{"compound": "hexagonal CsAsPH5O8", "space_group": "P-6", "method": "ML-r2SCAN", "hole mass [m0]": 13.8}
{"compound": "Na2HgO2", "space_group": "I4/mmm", "system": "P on O's site", "method": "ML-HSE06", "remark": "further charges may be stable", "(0/-1) acceptor level above the valence band [eV]": 2.45}
{"compound": "orthorhombic ZrTaB3", "space_group": "Cmcm", "method": "ML-PBEsol", "room-temperature resistivity [μΩ-cm]": 8.6}
{"compound": "ZnxCd1−xSe (x = 0.5625)/CdxMg1−xS (x = 0.5625) on InP(001)", "method": "ML-HSE06 + spin-orbit coupling", "remark": "this method failed a lab check", "barrier height for holes going from Zn0.5625Cd0.4375Se to Cd0.5625Mg0.4375S [eV]": 0.86}
{"compound": "orthorhombic Ca2AgBiS4", "space_group": "Fmm2", "system": "substitutional vanadium impurity at the calcium site, defect formation energy minimized over growth conditions", "method": "ML-r2SCAN with HSE06 band edges", "remark": "further charges may be stable", "midgap formation energy [eV]": 0.90}
{"compound": "(001)-oriented tetragonal Pt3S surface", "space_group": "P4/mmm", "method": "ML-r2SCAN+rVV10", "surface energy γ [J/m^2]": 0.58}
{"compound": "orthorhombic Ga12B2Sb10Pd8W3", "space_group": "Ima2", "system": "neutral vacant antimony site (Va_Sb), in the antimony-rich limit", "method": "ML-r2SCAN", "ΔEf [eV]": 2.17}
{"compound": "Hf2IrAl3", "space_group": "R-3m", "system": "neutral Hf vacancy, Hf-rich", "method": "ML-r2SCAN", "ΔEf [eV]": 2.93}
{"compound": "Li2CeYClO4", "space_group": "P-1", "method": "ML-G0W0 with spin-orbit coupling", "predicted bandgap [eV]": 4.79}
{"compound": "(010)-oriented orthorhombic Ca2ThMoO4(VO4)2 surface", "space_group": "Cmm2", "method": "ML-r2SCAN", "surface energy γ [J/m^2]": 0.55}
{"compound": "orthorhombic Au4Al11Si", "space_group": "Pmmm", "method": "ML-r2SCAN", "ħω_p [eV]": 5.19}
{"compound": "a-Hf0.49Ti0.22Ta0.17Si0.12Ox", "method": "ML-r2SCAN+rVV10", "remark": "a learned potential made the glass", "per-atom formation energy [eV atom⁻¹]": -3.41}